Formula  Space group  Case  Method  Remark  Result
melt-quenched amorphous In₆₄Ca₂₄B₁₂ (at.%)  -  -  ML-r²SCAN  a learned potential made the glass; the modulus is about 15% above a fully relaxed glass's  Young's modulus 40 GPa
FrMoNiF6  Imma  -  ML-r2SCAN+U  -  ΔH_f -2.7 eV/atom
MgCd₂Zn₂S₅  I-4m2  -  ML-r2SCANh  without LO-TO splitting  highest Γ-point phonon frequency 380 1/cm
Zr2SnO6  P-31m  -  ML-r2SCAN+rVV10  without LO-TO splitting  highest Γ-point phonon frequency 699 1/cm
CoAl₄Te₅  P3m1  -  ML-r2SCAN+rVV10  -  directionally averaged lattice thermal conductivity κ_l at 300 K for a monoisotopic composition (Peierls–Boltzmann equation, r2SCAN) 13 W/(m·K)
Ca4AuZn3  P4/mmm  -  ML-r²SCAN  -  G-modulus 24 GPa
La10H17P3O6  P-1  -  ML-r2SCAN+rVV10  -  predicted energy gap 1.8 eV
C₁₃H₁₃Br₄I₂OY  P-1  -  ML-r2SCAN+rVV10  -  predicted energy gap 3.1 eV
Ba3OTe2  Pnma  -  ML-r²SCAN  -  ΔH_f -2.3 eV/atom
melt-quenched amorphous Zr₇₀Cu₃₀  -  -  ML-r²SCAN  a learned potential made the glass  formation energy 0.0 eV/atom
Xe(100)/Mg₂Sn(111) junction, fit 3  -  -  ML-r2SCAN+rVV10 with HSE06 band edges  -  valence-band offset (Xe minus Mg₂Sn) -5.3 eV
AcY₃O₆  C2  -  ML-r²SCAN  -  static dielectric constant ε_0 14
glassy (ZnO)₀.₅₆(HfO₂)₀.₂₃(WO₃)₀.₁₇(MgO)₀.₀₄  -  -  ML-r2SCAN+rVV10  a learned potential made the glass  formation energy -2.4 eV/atom
Cu  Fm-3m  single platinum impurity atom  ML-r²SCAN  -  solution enthalpy referenced to the pure solute element -0.6 eV
bilayer of ZrTe₃  -  -  ML-r2SCAN+rVV10  this method failed a lab check  work of separation 0.38 J m-2
β-Al₀.₂₅In₀.₂₅Ga₁.₅O₃/β-Al₁.₂₅In₀.₅Ga₀.₂₅O₃ interface, pseudomorphic on β-Al₁.₂₅In₀.₂₅Ga₀.₅O₃(010)  -  -  an ML model of a dielectric-dependent hybrid with spin–orbit coupling  this method failed a lab check  valence-band offset (β-Al₀.₂₅In₀.₂₅Ga₁.₅O₃ minus β-Al₁.₂₅In₀.₅Ga₀.₂₅O₃) 0.2 eV